# Approximate values from a learned model for known or invented materials (not simulated directly)

When Ca2La3Ta3O14 (space group R-3m) is calculated with ML-DFT-r2SCAN, the distance to the next valence band is 0.007 eV.

When Zn2OTe (space group P21) is calculated with ML-r2SCAN+rVV10, the distance to the next valence band is 0.159 eV.

When AlTl₂In₃Ag₆Se₁₂ (space group #2) is calculated with ML-r2SCAN+rVV10, the distance to the next valence band is 0.021 eV.

We ran ML-r2SCAN+rVV10 on B₄H₄N₄Cl₂ (space group #14) and found that its distance to the next valence band is 0.002 eV.

When Fr2TlHfOF5 (space group I4mm) is calculated with ML-DFT-r2SCAN, the distance to the next valence band is 0.913 eV.

When Y₂ScSbO₇ (space group #74) is calculated with ML-DFT-r2SCAN, the distance to the next valence band is 0.263 eV.

We ran ML-DFT-r2SCAN on BeSO₃ (space group #14) and found that its distance to the next valence band is 0.001 eV.

When ErWO₄Cl (space group #12) is calculated with ML-DFT-r2SCAN, the distance to the next valence band is 0.312 eV.

When FC3NH5Cl (space group P21/m) is calculated with ML-r2SCAN+rVV10, the distance to the next valence band is 0.003 eV.

We ran ML-DFT-r2SCAN on K2AgO(NO3) (space group Pca21) and found that its distance to the next valence band is 0.009 eV.

When KRbSnF₆ (space group #2) is calculated with ML-DFT-r2SCAN, the distance to the next valence band is 0.002 eV.

When Ba₂Ga₂SiO₇ (space group #4) is calculated with ML-DFT-r2SCAN, the distance to the next valence band is 0.004 eV.